Formula; Space group; Method; Remark; Result
Mn2GeSe4; I-4; ML-DFT-r2SCAN; -; formation enthalpy -0.65 eV/atom
Zr2Si/H-terminated diamond(111) metal-semiconductor junction; -; ML-r2SCAN with HSE06 band edges; this method failed a lab check; electron injection barrier 4.31 eV